Properties predicted by machine learning for known or invented materials

We ran ML-HSEsol on KAlSi2S6 (space group Cc) (remark: without LO-TO splitting) and found that its maximum zone-center phonon frequency (no LO-TO splitting) is 633 cm-1. We ran ML-r2SCAN on orthorhombic Rb2Ge3Te4 (space group Fmmm) (remark: without LO-TO splitting) and found that its maximum zone-center phonon frequency (no LO-TO splitting) is 229 cm-1. We ran ML-r2SCAN+U on orthorhombic RbFeF3 (space group Cmmm) (remark: without LO-TO splitting) and found that its maximum zone-center phonon frequency (no LO-TO splitting) is 446 cm-1. We ran ML-r2SCAN+U on orthorhombic LiCu2BTi2O8 (space group Imm2) (remark: without LO-TO splitting) and found that its maximum zone-center phonon frequency (no LO-TO splitting) is 1066 cm-1. When double perovskite Ca2LuNbO6 is calculated with ML-r2SCAN (remark: without LO-TO splitting), the maximum zone-center phonon frequency (no LO-TO splitting) is 784 cm-1. We ran ML-r2SCAN on tetragonal NaCu2TaS4 (space group P-42m) (remark: without LO-TO splitting) and found that its maximum zone-center phonon frequency (no LO-TO splitting) is 409 cm-1. When tetragonal bismuth copper oxyselenide (space group P4/nmm) is calculated with ML-r2SCAN (remark: without LO-TO splitting), the maximum zone-center phonon frequency (no LO-TO splitting) is 415 cm-1. We ran ML-r2SCAN+rVV10 on TlAl2Se4 (space group P4/nnc) (remark: without LO-TO splitting) and found that its maximum zone-center phonon frequency (no LO-TO splitting) is 437 cm-1. When Cs8Li4Sb4I3Cl21 (space group P21) is calculated with ML-r2SCAN+rVV10 (remark: without LO-TO splitting), the maximum zone-center phonon frequency (no LO-TO splitting) is 378 cm-1. We ran ML-r2SCAN+U on Mg30CoVO32 (space group P4/mmm) (remark: without LO-TO splitting) and found that its maximum zone-center phonon frequency (no LO-TO splitting) is 641 cm-1. When hexagonal Sr5(AsO4)3Br (space group P6_3/m) is calculated with ML-r2SCAN (remark: without LO-TO splitting), the maximum zone-center phonon frequency (no LO-TO splitting) is 881 cm-1. We ran ML-r2SCAN on delta-vanadyl phosphate (remark: without LO-TO splitting) and found that its maximum zone-center phonon frequency (no LO-TO splitting) is 1187 cm-1.